Estimated by a model fitted to DFT

crystal, theory, work per unit area to separate the interface into two free surfaces [J m⁻²]
I-4 BAsO4(100) on P4/mmm K2PtCl4(001), ML-r2SCAN+rVV10, 0.27
Ta₃Al₂C(110)/Mo₃Te₄(112̄0), ML-r2SCAN+rVV10, 2.31
NbIr(110)/MoN(101̄0), ML-r2SCAN+rVV10, 4.97
NbAu₂(112̄0)/Na(100), ML-r2SCAN+rVV10, 1.62